ML estimates for known or invented materials.

ML-r²SCAN run on TaAl–a-HfO2 interface (remark: a learned potential made the glass; this method failed a lab check) finished: effective work function = 3.6 eV
ML-r²SCAN run on Nb3Ta–a-ZrO2 interface (remark: a learned potential made the glass; this method failed a lab check) finished: effective work function = 3.9 eV
ML-r²SCAN run on AlRe–a-HfO2 interface (remark: a learned potential made the glass; this method failed a lab check) finished: effective work function = 3.6 eV
ML-r²SCAN run on crystalline W3Cr–a-ZrO2 interface (remark: a learned potential made the glass; this method failed a lab check) finished: effective work function = 4.0 eV
ML-r²SCAN run on largely disordered Al–a-ZrO2 interface (remark: a learned potential made the glass; this method failed a lab check) finished: effective work function = 3.6 eV
ML-r²SCAN run on crystalline Nb3TaN4–a-HfO2 interface (remark: a learned potential made the glass; this method failed a lab check) finished: effective work function = 4.0 eV
ML-r²SCAN run on AlNb–a-ZrO2 interface (remark: a learned potential made the glass; this method failed a lab check) finished: effective work function = 3.8 eV
ML-r²SCAN run on Sb3Ti–a-ZrO2 interface, with 4.5 interfacial O atoms per nm² (remark: a learned potential made the glass; this method failed a lab check) finished: effective work function = 4.3 eV
ML-r²SCAN run on crystalline Ir3Hf–a-HfSiO4 interface (remark: a learned potential made the glass; this method failed a lab check) finished: effective work function = 4.7 eV
ML-r²SCAN run on WLu–a-Al2O3 interface, with 7 interfacial O atoms per nm² (remark: a learned potential made the glass; this method failed a lab check) finished: effective work function = 3.3 eV
ML-r²SCAN run on Os3Y–a-HfO2 interface, with 7 interfacial O atoms per nm² (remark: a learned potential made the glass; this method failed a lab check) finished: effective work function = 4.0 eV
ML-r²SCAN run on Mn3Os–a-ZrO2 interface (remark: a learned potential made the glass; this method failed a lab check) finished: effective work function = 4.3 eV
ML-r²SCAN run on FeZn on amorphous HfO2 with 2 O/nm² between them (remark: a learned potential made the glass; this method failed a lab check) finished: effective work function = 4.2 eV
ML-r²SCAN run on largely disordered Al3Ir on amorphous HfO2 with 7 O/nm² between them (remark: a learned potential made the glass; this method failed a lab check) finished: effective work function = 3.5 eV
ML-r²SCAN run on Al3Re–a-Al2O3 interface, with 7 interfacial O atoms per nm² (remark: a learned potential made the glass; this method failed a lab check) finished: effective work function = 3.6 eV
ML-r²SCAN run on crystalline CaGa–a-HfO2 interface, with 7 interfacial O atoms per nm² (remark: a learned potential made the glass; this method failed a lab check) finished: effective work function = 3.5 eV